ML-r2SCAN+rVV10 gives BeO (11−20) (wurtzite structure) covered by Mo (110) (remark: this method failed a lab check) an ideal work of separation (W_sep) of 1.14 J m-2.
ML-r2SCAN+rVV10 predicts that MgWO4 (−111) (wolframite structure) covered by Ir (111) (remark: this method failed a lab check) has an ideal work of separation (W_sep) of 1.00 J m-2.
ML-r2SCAN+rVV10 predicts that ZrO2-terminated BaZrO3 (001) (cubic perovskite structure) covered by Ba (110) (remark: this method failed a lab check) has an ideal work of separation (W_sep) of 1.31 J m-2.
ML-r2SCAN+rVV10 predicts that BaWO4 (001) (scheelite structure) covered by RuAl (110) (remark: this method failed a lab check) has an ideal work of separation (W_sep) of 0.80 J m-2.
ML-r2SCAN+rVV10 predicts that Ta2C (0001) (anti-CdI2 structure) covered by Cu (111) (remark: this method failed a lab check) has an ideal work of separation (W_sep) of 4.43 J m-2.
ML-r2SCAN+rVV10 gives Sc2O3 (110) (bixbyite structure) covered by Cd (0001) (remark: this method failed a lab check) an ideal work of separation (W_sep) of 0.69 J m-2.
ML-r2SCAN+rVV10 gives NiSi2 (111) (fluorite structure) covered by Ru (0001) (remark: this method failed a lab check) an ideal work of separation (W_sep) of 4.06 J m-2.
ML-r2SCAN+rVV10 predicts that VC (001) (rock salt structure) covered by Hf (0001) (remark: this method failed a lab check) has an ideal work of separation (W_sep) of 3.96 J m-2.
ML-r2SCAN+rVV10 predicts that Ga(010) on Ti2N(110) (anti-rutile structure) (remark: this method failed a lab check) has an ideal work of separation (W_sep) of 2.88 J m-2.
ML-r2SCAN+rVV10 gives Y-terminated YB2 (11−21) (aluminium diboride structure) covered by Ta (110) (remark: this method failed a lab check) an ideal work of separation (W_sep) of 3.09 J m-2.
ML-r2SCAN+rVV10 gives MoN (0001) (δ-MoN structure) covered by Al3Sc (111) (remark: this method failed a lab check) an ideal work of separation (W_sep) of 3.60 J m-2.
ML-r2SCAN+rVV10 gives CuPd(110) on Na2O(110) (antifluorite structure) (remark: this method failed a lab check) an ideal work of separation (W_sep) of 1.23 J m-2.
ML-r2SCAN+rVV10 predicts that PbF2 (111) (fluorite structure) covered by Ni (001) (remark: this method failed a lab check) has an ideal work of separation (W_sep) of 0.97 J m-2.
ML-r2SCAN+rVV10 gives Sn-terminated Ti2SnC (0001) (211 MAX structure) covered by Sn (100) (remark: this method failed a lab check) an ideal work of separation (W_sep) of 1.22 J m-2.
ML-r2SCAN+rVV10 predicts that CuPd(110) on HfC(001) (rock salt structure) (remark: this method failed a lab check) has an ideal work of separation (W_sep) of 2.85 J m-2.
ML-r2SCAN+rVV10 gives Si3N4 (0001) (α-silicon nitride structure) covered by In (101) (remark: this method failed a lab check) an ideal work of separation (W_sep) of 0.99 J m-2.
ML-r2SCAN+rVV10 predicts that Ti-terminated TiB2 (0001) (aluminium diboride structure) covered by Ni (001) (remark: this method failed a lab check) has an ideal work of separation (W_sep) of 5.72 J m-2.
ML-r2SCAN+rVV10 gives Nb2C (0001) (anti-CdI2 structure) covered by CuAu (101) (remark: this method failed a lab check) an ideal work of separation (W_sep) of 4.02 J m-2.
ML-r2SCAN+rVV10 gives Y-terminated YB2 (11−21) (aluminium diboride structure) covered by Sn (100) (remark: this method failed a lab check) an ideal work of separation (W_sep) of 1.80 J m-2.
ML-r2SCAN+rVV10 predicts that CuAlO2 (01−12) (delafossite structure) covered by W (110) (remark: this method failed a lab check) has an ideal work of separation (W_sep) of 2.05 J m-2.
ML-r2SCAN+rVV10 predicts that Ti-terminated PbTiO3 (100) (tetragonal perovskite structure) covered by Ta (110) (remark: this method failed a lab check) has an ideal work of separation (W_sep) of 2.63 J m-2.
ML-r2SCAN+rVV10 predicts that TiN (001) (rock salt structure) covered by Ti (0001) (remark: this method failed a lab check) has an ideal work of separation (W_sep) of 3.37 J m-2.
ML-r2SCAN+rVV10 predicts that YF3 (010) (β-YF3 structure) covered by Ru (0001) (remark: this method failed a lab check) has an ideal work of separation (W_sep) of 0.53 J m-2.
ML-r2SCAN+rVV10 predicts that SnO2 (101) (rutile structure) covered by Sb (0001) (remark: this method failed a lab check) has an ideal work of separation (W_sep) of 0.62 J m-2.
ML-r2SCAN+rVV10 gives B-terminated TiB2 (0001) (aluminium diboride structure) covered by Ni (111) (remark: this method failed a lab check) an ideal work of separation (W_sep) of 5.13 J m-2.
ML-r2SCAN+rVV10 predicts that AlN (10−10) (wurtzite structure) covered by Bi (0001) (remark: this method failed a lab check) has an ideal work of separation (W_sep) of 0.59 J m-2.
ML-r2SCAN+rVV10 gives Ca-terminated CaTiO3 (010) (orthorhombic perovskite structure) covered by Al (001) (remark: this method failed a lab check) an ideal work of separation (W_sep) of 1.12 J m-2.
ML-r2SCAN+rVV10 predicts that Al(001) on Ti2N(111) (anti-rutile structure) (remark: this method failed a lab check) has an ideal work of separation (W_sep) of 2.44 J m-2.
ML-r2SCAN+rVV10 predicts that SnO2 (100) (rutile structure) covered by Sn (100) (remark: this method failed a lab check) has an ideal work of separation (W_sep) of 0.80 J m-2.
ML-r2SCAN+rVV10 gives N-terminated TaN (0001) (tungsten carbide structure) covered by Pd (001) (remark: this method failed a lab check) an ideal work of separation (W_sep) of 3.00 J m-2.
ML-r2SCAN+rVV10 predicts that ReB2 (10−10) (rhenium diboride structure) covered by Ru (0001) (remark: this method failed a lab check) has an ideal work of separation (W_sep) of 5.32 J m-2.
ML-r2SCAN+rVV10 predicts that Sr-terminated SrHfO3 (101) (orthorhombic perovskite structure) covered by Au (111) (remark: this method failed a lab check) has an ideal work of separation (W_sep) of 0.85 J m-2.